{"formula": "W", "sg": "Pm-3n", "case": "dilute Ba solute", "xc": "ML-r²SCAN", "heat of solution from its element [eV]": 7.35}
{"formula": "triclinic SnAs4Tc2Se8", "sg": "P-1, #2", "xc": "ML-r2SCAN+rVV10", "estimated band gap [eV]": 0.77}
{"formula": "trigonal Ti3MoN2As2", "sg": "P3m1, #156", "xc": "ML-r²SCAN", "shear modulus [GPa]": 113}
{"formula": "crystalline MoV/Al2O3 stack, with 4.5 O/nm² at the interface", "xc": "ML-r²SCAN", "remark": "a learned potential made the glass; this method failed a lab check", "effective work function [eV]": 4.30}
{"formula": "K2CuAsS4", "sg": "Fddd", "case": "(001) surface, from the bulk band edges", "xc": "ML-HSE", "ionization potential [eV]": 5.02}
{"formula": "Pt3V on amorphous Al2O3 with 7 O/nm² between them", "xc": "ML-r²SCAN", "remark": "a learned potential made the glass; this method failed a lab check", "effective work function [eV]": 6.25}
{"formula": "tetragonal Na4CP2O7·2H2O", "sg": "P-4, #81", "xc": "ML-r²SCAN", "shear modulus [GPa]": 20.1}
{"formula": "(102) tetragonal Sr2Nb3Pb4Se12 surface", "sg": "I4/mmm, #139", "xc": "ML-GGA-PBEsol", "work function [eV]": 4.36}
{"formula": "single-layer Bi2Se3 on a HfSiS electrode", "xc": "ML-r2SCAN+rVV10", "unrelaxed work of separation [J/m²]": 0.30}
{"formula": "Ti0.8Zr0.2O2/InGaAs2", "xc": "ML-r2SCAN with hybrid band edges", "remark": "a learned potential made the glass; this method failed a lab check", "electron barrier [eV]": 1.52}
{"formula": "Nb5Si3/GaP(001) interface", "xc": "ML-r²SCAN", "interface energy [J/m²]": 1.02}
{"formula": "rhombohedral MgTiO3", "sg": "R-3, #148", "xc": "ML-PBEsol+U", "static dielectric constant": 18.5}